Estimates for ideal, clean interfaces

Compound & Theory & Remark & Work of separation [J/m²] \\
\hline
hexagonal Hf$_{5}$Si$_{3}$(10$\bar{1}$0)/face-centered cubic rhodium(110) junction & estimated r2SCAN+rVV10 & - & 5.86 \\
MgCu2-type YPt$_{2}$(111)/monoclinic zinc metasilicate (100) junction & estimated r2SCAN+rVV10 & this method failed a lab check: work of separation & 3.32 \\
Cmce Ga(100) on P63/mcm Ti5Si3(0001) & estimated r2SCAN+rVV10 & - & 3.19 \\
tetragonal MnPd(110)/orthorhombic Ir$_{2}$Si(001) junction & estimated r2SCAN+rVV10 & - & 3.6 \\
orthorhombic ruthenium diarsenide (001)/orthorhombic BaPdS$_{2}$(110) junction & estimated r2SCAN+rVV10 & - & 1.19 \\
tetragonal TaRu(101)/zircon-type hafnium silicate (110) junction & estimated r2SCAN+rVV10 & this method failed a lab check: work of separation & 1.96 \\
C-terminated ditungsten carbide (110) (ζ-Fe2N type)/aluminum(001) interface & estimated r2SCAN+rVV10 & this method has passed no lab check, and failed one on pairs that react & 2.68 \\
NiAs-type rhodium monotelluride (10$\bar{1}$1)/rhombohedral RbDyO$_{2}$(10$\bar{1}$4) junction & estimated r2SCAN+rVV10 & this method failed a lab check: work of separation & 0.81 \\